{"compound": "trigonal LaCrMoO6", "space_group": "P-31c, trigonal", "system": "at a temperature of 300 K", "method": "ML-r2SCAN+U", "lattice thermal conductivity κ_pure of isotopically pure material [W/mK]": 3.6}
{"compound": "melt-quenched amorphous Si–Al–O–N (32.2 at.% Si, 10.2 at.% Al, 13.2 at.% O and 44.3 at.% N)", "method": "ML-r2SCAN+rVV10", "remark": "a learned potential made the glass", "ΔE_form [eV per atom]": -1.52}
{"compound": "orthorhombic BaCaMgAs2(001) slab", "space_group": "Cmc21, orthorhombic", "method": "ML-r2SCAN+rVV10", "IP [eV]": 3.26}
{"compound": "triclinic Gd2Cr3S12", "space_group": "P-1, triclinic", "system": "Vac_S center, Δμ at the growth limit of lowest defect ΔH_f", "method": "ML-r2SCAN+rVV10 with HSE06 band edges", "remark": "further charges may be stable", "formation energy with the Fermi level at midgap [eV]": 0.73}